Surrogate-model predictions

{"formula": "Y6WO12 (11-20) (R-3)/calcium telluride (100) (Fm-3m)", "xc": "ML-estimated r²SCAN+rVV10", "work of separation [J/m²]": 0.88}
{"formula": "ZrRh3 (100) (Pm-3m)/ruthenium diselenide (100) (Pa-3)", "xc": "ML-estimated r²SCAN+rVV10", "remark": "this method failed a lab check: work of separation", "work of separation [J/m²]": 2.63}
{"formula": "nickel (001)/molybdenum dioxide (100) (tugarinovite structure)", "xc": "ML-estimated r²SCAN+rVV10", "remark": "this method has passed no lab check, and failed one on pairs that react", "work of separation [J/m²]": 2.3}
{"formula": "P-6m2 TaN(10-10) on Pm-3m TbMg(100)", "xc": "ML-estimated r²SCAN+rVV10", "work of separation [J/m²]": 2.99}
{"formula": "potassium hydride (100) (Fm-3m)/cadmium bromide (0001) (P63mc) [4H polytype]", "xc": "ML-estimated r²SCAN+rVV10", "work of separation [J/m²]": 0.18}
{"formula": "YZn (110) (Pm-3m)/Cu3Al (100) (Pmmn)", "xc": "ML-estimated r²SCAN+rVV10", "work of separation [J/m²]": 2.73}
{"formula": "V3Ge (110) (Pm-3n)/titanium trisulfide (10-1) (P21/m)", "xc": "ML-estimated r²SCAN+rVV10", "remark": "this method failed a lab check: work of separation", "work of separation [J/m²]": 4.79}
{"formula": "I41/amd MoB(001) on Fm-3m Pt(110)", "xc": "ML-estimated r²SCAN+rVV10", "work of separation [J/m²]": 4.72}
{"formula": "nickel arsenide (10-10) (P63/mmc)/titanium disilicide (021) (Cmcm)", "xc": "ML-estimated r²SCAN+rVV10", "work of separation [J/m²]": 2.19}
{"formula": "NdGa2 (0001) (P6/mmm)/SrGa4O7 (100) (C2/c)", "xc": "ML-estimated r²SCAN+rVV10", "remark": "this method failed a lab check: work of separation", "work of separation [J/m²]": 2.9}
{"formula": "cadmium (0001)/Si-terminated pentamolybdenum trisilicide (110) (W5Si3 structure)", "xc": "ML-estimated r²SCAN+rVV10", "remark": "this method has passed no lab check, and failed one on pairs that react", "work of separation [J/m²]": 1.36}
{"formula": "beryllium oxide (11-20) (P63mc)/RbLaSe2 (10-14) (R-3m)", "xc": "ML-estimated r²SCAN+rVV10", "work of separation [J/m²]": 0.42}
{"formula": "LaRh (010) (Cmcm)/cesium zirconium chloride (110) (Fm-3m)", "xc": "ML-estimated r²SCAN+rVV10", "remark": "this method failed a lab check: work of separation", "work of separation [J/m²]": 0.38}
{"formula": "nickel antimonide (10-11) (P63/mmc)/barium peroxide (001) (I4/mmm)", "xc": "ML-estimated r²SCAN+rVV10", "remark": "this method failed a lab check: work of separation", "work of separation [J/m²]": 1.25}
{"formula": "V8N (100) (P42/mnm)/TaNi3 (010) (Pmmn)", "xc": "ML-estimated r²SCAN+rVV10", "work of separation [J/m²]": 5.39}
{"formula": "HfRu (111) (Pm-3m)/bismuth telluride (0001) (R-3m)", "xc": "ML-estimated r²SCAN+rVV10", "remark": "this method failed a lab check: work of separation", "work of separation [J/m²]": 2.31}
{"formula": "I41/amd BaCu2O2(001) on R-3m Ba2NF(10-14)", "xc": "ML-estimated r²SCAN+rVV10", "work of separation [J/m²]": 1.47}
{"formula": "tin (101) (I41/amd)/Ru2B3 (10-12) (P63/mmc)", "xc": "ML-estimated r²SCAN+rVV10", "work of separation [J/m²]": 2.62}
{"formula": "nickel arsenide (10-11) (P63/mmc)/lanthanum nitride (100) (Fm-3m)", "xc": "ML-estimated r²SCAN+rVV10", "remark": "this method failed a lab check: work of separation", "work of separation [J/m²]": 2.38}
{"formula": "iron palladium (101) (P4/mmm)/Gd3BiO3 (100) (C2/m)", "xc": "ML-estimated r²SCAN+rVV10", "remark": "this method failed a lab check: work of separation", "work of separation [J/m²]": 2.11}
{"formula": "silicon diselenide (100) (Ibam)/Ba3As2O8 (0001) (R-3m)", "xc": "ML-estimated r²SCAN+rVV10", "work of separation [J/m²]": 0.18}
{"formula": "Co(0001) on Si3N4(0001) (β-silicon nitride structure)", "xc": "ML-estimated r²SCAN+rVV10", "remark": "this method failed its lab check", "work of separation [J/m²]": 2.64}
{"formula": "zinc pyrovanadate (110) (C2/m)/lanthanum oxychloride (001) (P4/nmm)", "xc": "ML-estimated r²SCAN+rVV10", "work of separation [J/m²]": 0.28}
{"formula": "P4/mmm CuAu(001) on Fd-3m LaMg2(100)", "xc": "ML-estimated r²SCAN+rVV10", "work of separation [J/m²]": 3.05}